Surrogate-model predictions

Within ML-predicted r2SCAN+rVV10, Cu3Ge(001)/GaBO3(10-11) (remark: this method failed a lab check: work of separation) is found to have an ideal work of separation (W_sep) of 0.65 J m-2.

the Ru(0001)–Sn-terminated Ti2SnC(0001) (211 MAX structure) interface was studied in ML-predicted r2SCAN+rVV10 (remark: this method has passed no lab check, and failed one on pairs that react), where its separation work equals 3.88 J m-2.